Estimates from a network trained on simulations for known or invented materials (not first-principles results).

With an ML model of a dielectric-dependent hybrid + SOC, we obtain for the interface of β-(AlxGa1−x)2O3 (x = 0.375) with β-(AlxGa1−x)2O3 (x = 0.625), (001) orientation, at the in-plane lattice constant of β-Lu2O3 (remark: this method failed a lab check) a CBM of β-Al1.25Ga0.75O3 relative to β-Al0.75Ga1.25O3 of 0.49 eV.
With an ML model of a dielectric-dependent hybrid + SOC, we obtain for the interface of KxAg1−xNbO3 (x = 0.5) with PbHfO3, (001) orientation, at the in-plane lattice constant of PbZr0.5Hf0.5O3 (remark: this method failed a lab check) a CBM of PbHfO3 relative to K0.5Ag0.5NbO3 of 1.18 eV.
Calculations on the interface of β-AlxIn1−xGaO3 (x = 0.5) with β-AlGaO3, (001) orientation, at the in-plane lattice constant of β-Al0.5In0.5GaO3 with an ML model of a dielectric-dependent hybrid + SOC (remark: this method failed a lab check) yield a CBM of β-AlGaO3 relative to β-Al0.5In0.5GaO3 of 0.74 eV.
Calculations on the interface of KxNa1−xSbO3 (x = 0.5) with SrSnO3, (001) orientation, at the in-plane lattice constant of SrTiO3 with an ML model of a dielectric-dependent hybrid + SOC (remark: this method failed a lab check) yield a CBM of SrSnO3 relative to K0.5Na0.5SbO3 of 2.43 eV.
With an ML model of a dielectric-dependent hybrid + SOC, we obtain for the interface of β-AlxIn1−xGaO3 (x = 0.5) with β-AlInxGa1−xO3 (x = 0.25), (010) orientation, at the in-plane lattice constant of β-Al0.5In0.5GaO3 (remark: this method failed a lab check) a CBM of β-AlIn0.25Ga0.75O3 relative to β-Al0.5In0.5GaO3 of 0.62 eV.
Calculations on the interface of KxNa1−xTaO3 (x = 0.5) with CaZrO3, (001) orientation, at the in-plane lattice constant of SrTiO3 with an ML model of a dielectric-dependent hybrid + SOC (remark: this method failed a lab check) yield a CBM of CaZrO3 relative to K0.5Na0.5TaO3 of 2.11 eV.
With an ML model of a dielectric-dependent hybrid + SOC, we obtain for the interface of LaScO3 with BiAlO3, (001) orientation, at the in-plane lattice constant of LSAT (remark: this method failed a lab check) a CBM of BiAlO3 relative to LaScO3 of -2.73 eV.
Calculations on the interface of La0.5Bi0.5Al0.75Sc0.25O3 with LaAlxSc1−xO3 (x = 0.5), (001) orientation, at the in-plane lattice constant of PbHfO3 with an ML model of a dielectric-dependent hybrid + SOC (remark: this method failed a lab check) yield a CBM of LaAl0.5Sc0.5O3 relative to La0.5Bi0.5Al0.75Sc0.25O3 of 1.81 eV.
With an ML model of a dielectric-dependent hybrid + SOC, we obtain for the interface of BaSnO3 with BiYO3, (001) orientation, at the in-plane lattice constant of YScO3 (remark: this method failed a lab check) a CBM of BiYO3 relative to BaSnO3 of 1.87 eV.
With an ML model of a dielectric-dependent hybrid + SOC, we obtain for the interface of β-AlInxGa1−xO3 (x = 0.25) with β-AlxIn1−xGaO3 (x = 0.5), (001) orientation, at the in-plane lattice constant of β-AlGaO3 (remark: this method failed a lab check) a CBM of β-Al0.5In0.5GaO3 relative to β-AlIn0.25Ga0.75O3 of -0.65 eV.
With an ML model of a dielectric-dependent hybrid + SOC, we obtain for YAlO3/LaAlO3 on AgNbO3(001) (remark: this method failed a lab check) a CBM of LaAlO3 relative to YAlO3 of -1.36 eV.
With an ML model of a dielectric-dependent hybrid + SOC, we obtain for the interface of β-Sc2O3 with β-AlxIn1−xGaO3 (x = 0.75), (010) orientation, at the in-plane lattice constant of β-Al0.5Ga1.5O3 (remark: this method failed a lab check) a CBM of β-Al0.75In0.25GaO3 relative to β-Sc2O3 of -0.83 eV.
With an ML model of a dielectric-dependent hybrid + SOC, we obtain for SrGeO3/K0.5Ag0.5TaO3 on SrTiO3(001) (remark: this method failed a lab check) a CBM of K0.5Ag0.5TaO3 relative to SrGeO3 of 1.40 eV.
Calculations on the interface of SrHfxTi1−xO3 (x = 0.5) with BaTiO3, (001) orientation, at the in-plane lattice constant of SrHf0.5Ti0.5O3 with an ML model of a dielectric-dependent hybrid + SOC (remark: this method failed a lab check) yield a CBM of BaTiO3 relative to SrHf0.5Ti0.5O3 of -0.99 eV.
With an ML model of a dielectric-dependent hybrid + SOC, we obtain for the interface of YScO3 with AgNbO3, (001) orientation, at the in-plane lattice constant of LSAT (remark: this method failed a lab check) a CBM of AgNbO3 relative to YScO3 of -3.77 eV.
With an ML model of a dielectric-dependent hybrid + SOC, we obtain for the interface of CaSnO3 with SrxPb1−xTiO3 (x = 0.5), (001) orientation, at the in-plane lattice constant of SrTiO3 (remark: this method failed a lab check) a CBM of Sr0.5Pb0.5TiO3 relative to CaSnO3 of -0.75 eV.